Estimated by a model fitted to DFT

hexagonal Re(0001) on cubic Mo$_3$Si(100)
functional: ML-estimated r2SCAN+rVV10
work of separation: 5.13 J/m²

Pnnm FeAs2(101) on P63/mmc InGaO3(11-20)
functional: ML-estimated r2SCAN+rVV10
work of separation: 1.42 J/m²

AgMg(110) on trigonal boria-type B$_2$O$_3$(01$\bar{1}$1)
functional: ML-estimated r2SCAN+rVV10
remark: this method failed a lab check: a work of adhesion's change between two substrates
work of separation: 0.46 J/m²

orthorhombic HfSi$_2$(021) on monoclinic ZrSe$_3$(001)
functional: ML-estimated r2SCAN+rVV10
remark: this method failed a lab check: work of separation
work of separation: 0.75 J/m²

tetragonal CoPt(101) on orthorhombic CdP$_2$(100)
functional: ML-estimated r2SCAN+rVV10
remark: this method failed a lab check: work of separation
work of separation: 1.66 J/m²

cubic HoTe(100) on tetragonal NbTe$_4$(100)
functional: ML-estimated r2SCAN+rVV10
work of separation: 0.83 J/m²

orthorhombic SrIn$_2$O$_4$(100) on rhombohedral AgScO$_2$(0001)
functional: ML-estimated r2SCAN+rVV10
work of separation: 2.12 J/m²

hexagonal CdBr$_2$(0001) on trigonal MgBe$_2$N$_2$(0001)
functional: ML-estimated r2SCAN+rVV10
work of separation: 0.23 J/m²

hexagonal Zr$_2$InN(0001) on rhombohedral Bi$_2$Se$_3$(0001)
functional: ML-estimated r2SCAN+rVV10
remark: this method failed a lab check: work of separation
work of separation: 2.65 J/m²

TiAl(101) on HfO$_2$(100) (polar orthorhombic hafnia type)
functional: ML-estimated r2SCAN+rVV10
remark: this method failed a lab check: a work of adhesion's change between two substrates
work of separation: 1.86 J/m²

cubic Pb(111) on cubic HfIr$_3$(111)
functional: ML-estimated r2SCAN+rVV10
work of separation: 2.58 J/m²

orthorhombic PtGe$_2$(101) on orthorhombic PtO$_2$(110)
functional: ML-estimated r2SCAN+rVV10
remark: this method failed a lab check: work of separation
work of separation: 2.32 J/m²

R-3c Ti2O3(11-20) on P-3m1 SnSe2(0001)
functional: ML-estimated r2SCAN+rVV10
remark: this method failed a lab check: work of separation
work of separation: 0.95 J/m²

Pd(111) on scheelite-type CaWO$_4$(001)
functional: ML-estimated r2SCAN+rVV10
remark: this method failed a lab check: a work of adhesion's change between two substrates
work of separation: 0.7 J/m²

P21/c TaON(11-1) on P-4m2 HgCdTe2(001) [zincblende (100)]
functional: ML-estimated r2SCAN+rVV10
work of separation: 0.37 J/m²

P-3m1 Zr5Te6(10-10) on P42/mbc PdSe(100)
functional: ML-estimated r2SCAN+rVV10
remark: this method failed a lab check: work of separation
work of separation: 1.45 J/m²

hexagonal Zr$_5$Ge$_3$(10$\bar{1}$0) on cubic Y$_2$C$_3$(110)
functional: ML-estimated r2SCAN+rVV10
work of separation: 2.77 J/m²

cubic NbN(100) on cubic ErSb(100)
functional: ML-estimated r2SCAN+rVV10
work of separation: 1.47 J/m²

P63/mmc Zr(10-10) on P2/c MgWO4(010)
functional: ML-estimated r2SCAN+rVV10
remark: this method failed a lab check: work of separation
work of separation: 2.1 J/m²

CoAl(110) on ζ-Fe2N-type Mo$_2$C(101)
functional: ML-estimated r2SCAN+rVV10
remark: this method has passed no lab check, and failed one on pairs that react
work of separation: 3.74 J/m²

Fm-3m Co(111) on Pa-3 RuTe2(111)
functional: ML-estimated r2SCAN+rVV10
remark: this method failed a lab check: work of separation
work of separation: 2.15 J/m²

cubic ZrIr$_3$(111) on cubic ThTe(111)
functional: ML-estimated r2SCAN+rVV10
work of separation: 3.92 J/m²

cubic NbO(100) on trigonal BaSb$_2$O$_6$(11$\bar{2}$0)
functional: ML-estimated r2SCAN+rVV10
remark: this method failed a lab check: work of separation
work of separation: 3.48 J/m²

tetragonal TiAl(101) on cubic Pd$_3$Sn(111)
functional: ML-estimated r2SCAN+rVV10
work of separation: 3.85 J/m²